Machine-learning estimates, not calculations

ML-estimated r2SCAN+rVV10 predicts that the Na(111) (Im-3m)/TaP(101) (I4_1md) interface has a work of separation of 1.73 J/m². ML-estimated r2SCAN+rVV10 predicts that the GdSb(100) (Fm-3m)/Sn(100) (I4_1/amd) interface has a work of separation of 1.06 J/m². ML-estimated r2SCAN+rVV10 gives the Au(100) (Fm-3m)/Bi2GeTe4(0001) (R-3m) interface (remark: this method failed a lab check: work of separation) a work of separation of 0.92 J/m². ML-estimated r2SCAN+rVV10 predicts that the CoSi2(111) (Fm-3m)/YAg(111) (Pm-3m) interface has a work of separation of 2.78 J/m².